Compound	Symmetry	Functional	Remark	Maximum zone-center phonon frequency (no LO-TO splitting) [cm-1]
Na4SrCl6	Pccm	ML-r²SCAN+rVV10	without LO-TO splitting	241